Crystal & Space group & System & Method & Remark & Result \\
\hline
orthorhombic La$_{15}$Mg$_2$Ag$_4$Pd$_3$ & Pbam, No. 55 & - & ML-r2SCAN meta-GGA & - & mean sound speed 1.7 km/s \\
tetragonal Mg$_3$Bi$_2$Se$_6$ & P4/mmm, No. 123 & - & ML-r2SCAN+rVV10 and r2SCAN & - & hole Frohlich coupling 1.3 \\
tetragonal Zr$_3$Mg$_2$Zn & I-4, No. 82 & - & ML-r2SCAN meta-GGA & - & absorption of a small sphere in water (400 to 700 nm) 15 μm²/μm³ \\
orthorhombic Ni$_5$Ge & Cmmm, No. 65 & - & ML-r2SCAN meta-GGA & - & states at Fermi level 0.9 per eV per atom \\
monoclinic Y$_4$PtTeS$_2$ & P2/m, No. 10 & - & ML-r2SCAN meta-GGA & - & elastic constant (C13) 58 GPa \\
monoclinic BeSnB$_2$AsP$_3$ & P2, No. 3 & - & ML-r2SCAN meta-GGA & - & hole polaron binding 4 meV \\
orthorhombic Zr$_3$Pt$_2$Zn$_9$ & Immm, No. 71 & - & ML-r2SCAN meta-GGA & - & formation energy with spin-orbit coupling -0.5 eV/atom \\
NdPS & Pnma & - & ML-r2SCAN+rVV10 & - & vibrational free energy (600 K) -124 meV/atom \\
ScCrN3 & P21/m & (100) surface, from the bulk band edges & ML-r2SCAN meta-GGA & - & electron affinity 4.5 eV \\
triclinic TiP$_3$O$_8$ & P1, No. 1 & - & ML-HSE06 hybrid DFT & - & electronic polarisability 14 Å³ per formula unit \\
cubic Ga$_4$BiAs$_3$ & P-43m, No. 215 & - & ML-r2SCAN+rVV10 & - & interband ε2 (3 eV) 13 \\
K3Sn2SbO6 & C2/m & (100) surface & ML-r2SCAN+U & - & filled surface states above valence top 0.20 eV \\
tetragonal K$_4$Mg$_3$H$_{10}$ & I4/mmm, No. 139 & - & ML-r2SCAN meta-GGA & - & hole mass (in the ab plane) 1.1 m_e \\
monoclinic Na$_2$CrF$_6$ & P2$_1$/c, No. 14 & - & ML-r2SCAN+U & - & distance to the next valence band of its spin 0.00 eV \\
cubic ZrCoPtZn & F-43m, No. 216 & - & ML-r2SCAN meta-GGA & - & interband ε2 (0.75 eV) 31 \\
NaMgCl3 & P63/mmc & - & ML-r2SCAN+rVV10 and r2SCAN & - & hole Frohlich coupling 8 \\
tetragonal AuSi$_5$Se$_4$ & I4/m, No. 87 & - & ML-r2SCAN meta-GGA & - & interband ε2 (1.25 eV) 12 \\
a-(SrO)$_{0.544}$(TiO$_2$)$_{0.431}$(P$_2$O$_5$)$_{0.026}$ & - & - & ML-r2SCAN+rVV10 & a learned potential made the glass & mean coordination of the cations 6.0 \\
tetragonal Ba$_3$La$_2$O$_5$S & P4/mmm, No. 123 & - & ML-r2SCAN with spin–orbit coupling & - & valence spin splitting coefficient α 0.000 eV Å \\
orthorhombic CaCrCu & Pbcm, No. 57 & - & ML-r2SCAN meta-GGA & - & size of the spin polarisation at Fermi level 0 % \\
trigonal Y$_4$Cr$_2$Sn$_4$Te$_6$Pd$_3$Pt$_2$ & P3m1, No. 156 & - & ML-r2SCAN+rVV10 & - & states at Fermi level with spin-orbit coupling 0.27 per eV per atom \\
trigonal SrRhAsO$_6$ & P312, No. 149 & - & ML-HSE06 hybrid DFT & - & estimated least direct gap 1.6 eV \\
tetragonal Ag$_2$FeInS$_4$ & I-42m, No. 121 & - & ML-r2SCAN meta-GGA & - & hole mass (along c) 1.9 m_e \\
tetragonal MgZr$_3$C$_4$ & I4/mmm, No. 139 & - & ML-r2SCAN meta-GGA & - & interband ε2 (1.25 eV) 19 \\
hexagonal Y$_6$CrBi$_2$ & P-62m, No. 189 & - & ML-r2SCAN meta-GGA & - & longitudinal sound speed 4.0 km/s \\
monoclinic CsVP$_2$O$_7$ & P2$_1$/c, No. 14 & - & ML-r2SCAN+U & - & volume 14 Å³ per atom \\
monoclinic Cs$_2$SiB$_4$S$_9$ & C2, No. 5 & - & ML-HSE06 hybrid DFT & - & estimated least direct gap 3.8 eV \\
Ni2Pd3Be3 & P4/mmm & neutral Ni vacancy & ML-r2SCAN meta-GGA & - & change of the net moment by a vacancy 0.00 μB \\
SiGe(110) (F-43m) covered by PdHg(101) (P4/mmm) & - & - & ML-r2SCAN+rVV10 with HSE06 band edges & this method failed a lab check & hole barrier 0.2 eV \\
tetragonal V$_2$WRu & P4/mmm, No. 123 & - & ML-r2SCAN meta-GGA & - & elastic constant (C33) 474 GPa \\
orthorhombic Hf$_4$CoRu$_3$ & Pmmm, No. 47 & - & ML-r2SCAN meta-GGA & - & net magnetic moment 0.12 μB per atom \\
orthorhombic IrZr$_5$In$_6$ & Cmmm, No. 65 & - & ML-r2SCAN meta-GGA & - & interband ε2 (5 eV) 12 \\